According to ML-r2SCAN+rVV10 with HSE06 band edges, Ag vacancy in AgIn3As2S2 [P-4m2] (remark: further charges may be stable) has a (0/1-) thermodynamic transition level above the valence band edge of 0.03 eV.
At the ML-DD-RSH-CAM level, a Mn substitutional on Si in orthorhombic ruthenium sesquisilicide [Pbcn] (remark: further charges may be stable) shows a (0/1-) thermodynamic transition level above the valence band edge of 0.40 eV.
At the ML-r2SCAN+rVV10 with HSE06 band edges level, Se at a substitutional site in triclinic phosphorus [P-1] (remark: further charges may be stable) shows a (0/1-) thermodynamic transition level above the valence band edge of 1.74 eV.
According to ML-hybrid DFT (HSE06), a Li substitutional on Mg in orthorhombic magnesium germanium nitride [Pna2<sub>1</sub>] (remark: further charges may be stable) has a (0/1-) thermodynamic transition level above the valence band edge of 0.79 eV.
At the ML-r2SCAN with HSE06 band edges level, a Si substitutional on N in hexagonal molybdenum dinitride [P6<sub>3</sub>/mmc] (remark: further charges may be stable) shows a (0/1-) thermodynamic transition level above the valence band edge of 0.16 eV.
At the ML-hybrid DFT (HSE06) level, a vacancy on the P sublattice in monoclinic Zn<sub>2</sub>Si<sub>2</sub>AsP<sub>3</sub> [C2] (remark: further charges may be stable) shows a (0/1-) thermodynamic transition level above the valence band edge of 1.09 eV.
At the ML-r2SCAN with HSE06 band edges level, a N substitutional on O in hexagonal Sr<sub>3</sub>(BO<sub>3</sub>)P [P6<sub>3</sub>/mmc] (remark: further charges may be stable) shows a (0/1-) thermodynamic transition level above the valence band edge of 0.94 eV.
At the ML-r2SCAN+rVV10 with HSE06 band edges level, lithium at the magnesium position in MgAg₂SiTe₄ [I4̄2m, tetragonal] (remark: further charges may be stable) shows a (0/1-) thermodynamic transition level above the valence band edge of 0.06 eV.
At the ML-r2SCAN with HSE06 band edges level, a native Ga interstitial in tetragonal magnesium gallate [I-4] (remark: further charges may be stable) shows a (0/1-) thermodynamic transition level above the valence band edge of 4.76 eV.
According to ML-DD-RSH-CAM, H in an interstitial position in monoclinic lutetium niobate [P2/c] (remark: further charges may be stable) has a (0/1-) thermodynamic transition level above the valence band edge of 5.06 eV.
At the ML-hybrid DFT (HSE06) level, interstitial H in CaO2 [C2/c] (remark: further charges may be stable) shows a (0/1-) thermodynamic transition level above the valence band edge of 1.39 eV.
According to ML-hybrid DFT (HSE06), a Ru substitutional on W in orthorhombic WMoS<sub>4</sub> [Amm2] (remark: further charges may be stable) has a (0/1-) thermodynamic transition level above the valence band edge of 0.70 eV.
According to ML-hybrid DFT (HSE06), a F substitutional on O in monoclinic Ba(ClO<sub>3</sub>)<sub>2</sub>·H<sub>2</sub>O [C2/c] (remark: further charges may be stable) has a (0/1-) thermodynamic transition level above the valence band edge of 3.68 eV.
At the ML-hybrid DFT (HSE06) level, an O-on-Se antisite defect in trigonal yttrium oxyselenide [P-3m1] (remark: further charges may be stable) shows a (0/1-) thermodynamic transition level above the valence band edge of 3.23 eV.
At the ML-DD-RSH-CAM level, a N substitutional on vanadium in tetragonal Ta<sub>9</sub>VO<sub>25</sub> [I-4] (remark: further charges may be stable) shows a (0/1-) thermodynamic transition level above the valence band edge of 3.37 eV.
At the ML-hybrid DFT (HSE06) level, a Cl substitutional on O in orthorhombic cesium hydroxide [Pnma] (remark: further charges may be stable) shows a (0/1-) thermodynamic transition level above the valence band edge of 4.58 eV.